Estimates, from a fitted model

Columns: ML-estimated index n; ML-estimated elastic modulus E [GPa]
KFe(WO4)2: 1.88 58
MnZr0.12Ti0.88O3: 2.40 194
MgAs2O6 (P42/mnm, No. 136): 1.88 288
InErO3 (R-3c): 1.99 179
LaScS2O: 2.55 114
Al0.8Bi0.2As: 3.72 78
La3Ga5O12: 1.94 156
Ag3PbC4N3O6: 1.96 33.1
BaRuSeO6: 2.07 89
Pb0.4968Ba0.0552Cd0.273Sr0.175F2: 1.67 64
Nb6Sb2CoO14F10: 1.98 99
EuRe2TeS4: 3.26 69
Be2SeO4: 1.71 96
Li3Bi7O12: 2.35 61
CaLa2O4: 2.04 135
LaZrBiO5: 2.30 140